Values estimated by a neural network for real and hypothetical materials (not simulated directly)

formula, theory, interface dipole [eV]
F-43m AlAs(110) on P42/nmc HgI2(001), ML-r²SCAN+rVV10, 0.08